Output of a DFT surrogate for real and hypothetical materials (not simulated directly)

When In3Fe13O24 [C2] is calculated with ML-r²SCAN, the energy harvesting figure of merit in the optimum orientation is 0.56 GPa.